Compound; Theory; Remark; Result
film of hexagonal SrTa4O11(11-20) on cubic InP(111)B; ML-r²SCAN+rVV10 with HSE06 band edges; -; VBO (SrTa4O11 relative to InP) -2.83 eV
film of cubic LiZnN(110) on cubic BaSnO3(100); ML-r²SCAN+rVV10 with HSE06 band edges; -; VBO (LiZnN relative to BaSnO3) 2.26 eV
P-3m1 Ge2Sb2Te5(0001) on P42/mnm SnO2(110), fit 3; ML-r²SCAN+rVV10 with HSE06 band edges; -; VBO (Ge2Sb2Te5 relative to SnO2) 3.26 eV
film of cubic Tl2PtCl6(111) on tetragonal Pb2ZrTiO6(110) [perovskite (100)]; ML-r²SCAN+rVV10 with HSE06 band edges; -; VBO (Tl2PtCl6 relative to Pb2ZrTiO6) -1.44 eV
C2/m Ga2O3(100) on R-3 ZnPtF6(01-12); ML-r²SCAN+rVV10 with HSE06 band edges; -; VBO (Ga2O3 relative to ZnPtF6) 1.35 eV
P-3m1 MgCl2(0001) on P63/mmc Li3P(0001); ML-r²SCAN+rVV10 with HSE06 band edges; -; VBO (MgCl2 relative to Li3P) -5.85 eV
film of rhombohedral MoS2(0001) on rhombohedral KHoS2(0001); ML-r²SCAN+rVV10 with HSE06 band edges; 4f levels left out; VBO (MoS2 relative to KHoS2) -0.76 eV
P63/mmc WS2(0001) on R-3 Zn2SiO4(12-3-1), fit 2; ML-r²SCAN+rVV10 with HSE06 band edges; -; VBO (WS2 relative to Zn2SiO4) 2.27 eV